* cubic InP(110)/cubic BaSnO3(110) interface, coincidence cell 2: ML-r²SCAN+rVV10 with HSE06 band edges barrier height for holes going from InP to BaSnO3 2.57 eV
* cubic RbF(100)/hexagonal GaS(0001) interface, coincidence cell 2: ML-r²SCAN+rVV10 with HSE06 band edges barrier height for holes going from RbF to GaS -1.46 eV
* Fm-3m CaO(100) on Fm-3m Na2O(111), fit 2: ML-r²SCAN+rVV10 with HSE06 band edges barrier height for holes going from CaO to Na2O -0.42 eV
* tetragonal ZnF2(101)/orthorhombic PbO(100) interface: ML-r²SCAN+rVV10 with HSE06 band edges barrier height for holes going from ZnF2 to PbO -4.00 eV
* orthorhombic MgGeN2(100)/tetragonal BaWO4(101) interface: ML-r²SCAN+rVV10 with HSE06 band edges barrier height for holes going from MgGeN2 to BaWO4 2.36 eV
* I-42d CuGaS2(110) on R-3c RhF3(01-12): ML-r²SCAN+rVV10 with HSE06 band edges barrier height for holes going from CuGaS2 to RhF3 1.13 eV
* F-43m SiGe(110) on P21/m ZrSe3(001): ML-r²SCAN+rVV10 with HSE06 band edges barrier height for holes going from SiGe to ZrSe3 0.42 eV
* monoclinic La2Si2O7(011)/half-Heusler HoAuSn(110) interface: ML-r²SCAN+rVV10 with HSE06 band edges (remark: 4f levels left out) barrier height for holes going from La2Si2O7 to HoAuSn -4.38 eV
* trigonal MgAl2C2(0001)/trigonal Pd3P2S8(0001) interface: ML-r²SCAN+rVV10 with HSE06 band edges barrier height for holes going from MgAl2C2 to Pd3P2S8 2.00 eV
* hexagonal CdSe(10-10)/tetragonal InGaAs2(001) [zincblende (100)] interface, coincidence cell 4: ML-r²SCAN+rVV10 with HSE06 band edges barrier height for holes going from CdSe to InGaAs2 -0.95 eV
* cubic SrO(100)/trigonal SiO2(01-11) interface: ML-r²SCAN+rVV10 with HSE06 band edges barrier height for holes going from SrO to SiO2 1.97 eV
* cubic LiCl(100)/trigonal TiS2(0001) interface: ML-r²SCAN+rVV10 with HSE06 band edges barrier height for holes going from LiCl to TiS2 -1.73 eV
* orthorhombic RuGa2(001)/orthorhombic RuSb2(010) interface: ML-r²SCAN+rVV10 with HSE06 band edges barrier height for holes going from RuGa2 to RuSb2 0.85 eV
* orthorhombic Sr2Si(010)/orthorhombic Sr2Nb2O7(010) interface: ML-r²SCAN+rVV10 with HSE06 band edges barrier height for holes going from Sr2Si to Sr2Nb2O7 3.72 eV
* C2/c Y2SiO5(10-1) on P213 RuSi(100): ML-r²SCAN+rVV10 with HSE06 band edges barrier height for holes going from Y2SiO5 to RuSi -3.78 eV
* cubic CdTe(110)/monoclinic As2Te3(001) interface: ML-r²SCAN+rVV10 with HSE06 band edges barrier height for holes going from CdTe to As2Te3 -0.38 eV